# Estimates from a network trained on simulations for known or invented materials (not first-principles results)

When C8H8Br2CoN4 [I4122, No. 98] is calculated with ML-r²SCAN, the predicted band gap volume deformation potential is 0.51 eV. When C30H30Cd2N2O16 [P-1, No. 2] is calculated with ML-r2SCAN+rVV10, the predicted band gap volume deformation potential is 1.06 eV. We ran ML-r²SCAN on GaRuO4 [P21/c] and found that its predicted band gap volume deformation potential is 1.33 eV. We ran ML-r²SCAN on Lu2Mn2O7 [Fd-3m] and found that its predicted band gap volume deformation potential is -4.78 eV. We ran ML-r2SCAN+U on Si2Mn2Ta2O9 [P-3c1] and found that its predicted band gap volume deformation potential is 3.25 eV. We ran ML-r²SCAN on LiO9P3Sr [P-1, No. 2] and found that its predicted band gap volume deformation potential is -3.32 eV. When Co2FeO7P [Cm, No. 8] is calculated with ML-r2SCAN+U, the predicted band gap volume deformation potential is -0.15 eV. We ran ML-r2SCAN+rVV10 on ClO3PaTe [Pnma, No. 62] and found that its predicted band gap volume deformation potential is -0.08 eV. We ran ML-r²SCAN on At2CuP3Zr [I41, No. 80] and found that its predicted band gap volume deformation potential is 0.78 eV. When C9H11Zn2N15 [P-1] is calculated with ML-r2SCAN+rVV10, the predicted band gap volume deformation potential is 0.71 eV. When Ac5Nb2O12 [C2/m, No. 12] is calculated with ML-r²SCAN, the predicted band gap volume deformation potential is 0.52 eV. We ran ML-r²SCAN on BS4ScSr [P21/m, No. 11] and found that its predicted band gap volume deformation potential is 0.34 eV.